{"formula": "triclinic Sr14BSb8Cl7F50", "sg": "P-1", "xc": "ML-r2SCAN+rVV10", "mean electron mass [m_e]": 3.9}
{"formula": "monoclinic strontium magnesium vanadium oxide (Sr3MgV12O32)", "sg": "C2/m", "xc": "ML-r2SCAN+U", "mean electron mass [m_e]": 8.3}